BaCaAg2Zn2 [P-3m1] by ML-DFT-r2SCAN -> E_coh 2.38 eV atom⁻¹
As9Bi2Cs17Sn3Zr [No. 2] by ML-r2SCAN+rVV10 -> E_coh 2.58 eV atom⁻¹
H14MnN10P14 [No. 2] by ML-r2SCAN+rVV10 -> E_coh 3.71 eV atom⁻¹
PPt2SbSe2 [No. 14] by ML-r2SCAN+rVV10 -> E_coh 4.52 eV atom⁻¹
CoCu2Ni6 [No. 69] by ML-DFT-r2SCAN -> E_coh 4.46 eV atom⁻¹
C12H18ClNO2 [No. 4] by ML-r2SCAN+rVV10 -> E_coh 4.57 eV atom⁻¹
Al4Cu2Pt [No. 166] by ML-DFT-r2SCAN -> E_coh 4.48 eV atom⁻¹
Ho2ZnGe [P21/m] by ML-DFT-r2SCAN -> E_coh 4.17 eV atom⁻¹
Au12Cu3La5Na3Si4 [No. 65] by ML-DFT-r2SCAN -> E_coh 4.09 eV atom⁻¹
Ag7Ga2Zn3 [No. 139] by ML-DFT-r2SCAN -> E_coh 2.48 eV atom⁻¹
Cu2Sr3 [No. 65] by ML-DFT-r2SCAN -> E_coh 2.63 eV atom⁻¹
Hf8Mg4MnNi6Sn4 [No. 123] by ML-DFT-r2SCAN -> E_coh 4.78 eV atom⁻¹
ordered Sc3GeTe1.5S0.5 [No. 12] by ML-DFT-r2SCAN -> E_coh 4.86 eV atom⁻¹
H8Mg8SnTi11 [No. 12] by ML-DFT-r2SCAN -> E_coh 3.38 eV atom⁻¹
VW6Mo [P4/mmm] by ML-DFT-r2SCAN -> E_coh 7.35 eV atom⁻¹
AgAu4Ba2Ge3 [No. 115] by ML-DFT-r2SCAN -> E_coh 3.75 eV atom⁻¹
Ag2GeInS4 [No. 31] by ML-r2SCAN+rVV10 -> E_coh 3.52 eV atom⁻¹
Mg2O3Ti2 [No. 11] by ML-DFT-r2SCAN -> E_coh 5.55 eV atom⁻¹
YSnTe3 [P-31c] by ML-DFT-r2SCAN -> E_coh 3.74 eV atom⁻¹
Ca3MoSe4Sn2 [No. 13] by ML-DFT-r2SCAN -> E_coh 4.14 eV atom⁻¹
Hf3SeSn2 [No. 71] by ML-DFT-r2SCAN -> E_coh 5.29 eV atom⁻¹
NbPt4 [No. 87] by ML-DFT-r2SCAN -> E_coh 6.44 eV atom⁻¹
BaO7Si2Sn [No. 5] by ML-DFT-r2SCAN -> E_coh 5.93 eV atom⁻¹
C2Cl3Cu2FO6Ra2 [No. 57] by ML-DFT-r2SCAN -> E_coh 4.93 eV atom⁻¹